Learned estimates of DFT results for known or invented materials (not calculations)

compound, space group, theory, result
Al4Ba3Ga2, P-6m2, ML-r²SCAN, highest plasma frequency 3.08 eV
F12S2Si, R-3, ML-r²SCAN+rVV10 shifted to the HSE06 gap, refractive index at 589 nm 1.49
CdCs2Se4, Cmc2_1, ML-r²SCAN+rVV10 and r²SCAN, largest thickness coupling k2 0.81 %
"junction between Al0.1875In0.8125P and Ga0.6875Al0.3125P, pseudomorphic on GaAs0.5P0.5(110)", -, ML-HSE06 + spin-orbit coupling, estimated first layer's gap 1.44 eV